Surrogate-model predictions for possibly hypothetical materials (not first-principles results).

At the ML-r²SCAN + SOC level, Y$_2$CoNiO$_6$ (R$\bar{3}$, #148) shows a valence-band spin splitting of 0.00 meV. According to ML-r²SCAN + SOC, ordered Sr$_{1.5}$Ca$_{0.5}$PN$_3$ (P$\bar{3}$m1, #164) has a valence-band spin splitting of 0.00 meV. At the ML-r²SCAN + SOC level, SmAgSe$_2$ (Aea2, #41) shows a valence-band spin splitting of 0.02 meV. According to ML-r²SCAN + SOC, C$_{14}$H$_{20}$Ge$_4$S (P2$_1$, #4) has a valence-band spin splitting of 0.55 meV. At the ML-r²SCAN + SOC level, Cs$_3$La$_3$HfS$_8$ (R$\bar{3}$m, #166) shows a valence-band spin splitting of 0.00 meV. At the ML-r²SCAN + SOC level, Ba$_3$CdPtO$_6$ (R$\bar{3}$c, #167) shows a valence-band spin splitting of 0.00 meV. According to ML-r²SCAN + SOC, C$_4$H$_{14}$Cl$_4$N$_2$Pd (P2$_1$/c, #14) has a valence-band spin splitting of 0.00 meV. According to ML-r²SCAN + SOC, C$_{12}$H$_{23}$PSe (P$\bar{1}$, #2) has a valence-band spin splitting of 0.00 meV. At the ML-r²SCAN + SOC level, NaLi$_4$Nb$_2$Cu$_3$Te$_3$S$_4$ (P$\bar{1}$, #2) shows a valence-band spin splitting of 0.00 meV. According to ML-r²SCAN + SOC, NaY(SO$_4$)$_2$ (R$\bar{3}$, #148) has a valence-band spin splitting of 0.00 meV. According to ML-r²SCAN + SOC, monoclinic L-histidine (C$_6$H$_9$N$_3$O$_2$) has a valence-band spin splitting of 0.01 meV. According to ML-r²SCAN + SOC, Ta$_2$TlBiO$_8$ (Pca2$_1$, #29) has a valence-band spin splitting of 3.22 meV. At the ML-r²SCAN + SOC level, C3H8CaNO7P (P21) shows a valence-band spin splitting of 0.01 meV. At the ML-r²SCAN + SOC level, Cs4HfTe4 (I-42m) shows a valence-band spin splitting of 3.98 meV. According to ML-r²SCAN + SOC, PS (Pbcn, #60) has a valence-band spin splitting of 0.00 meV. At the ML-r²SCAN + SOC level, Ca$_7$C$_2$TaN$_9$ (P2$_1$/m, #11) shows a valence-band spin splitting of 0.00 meV.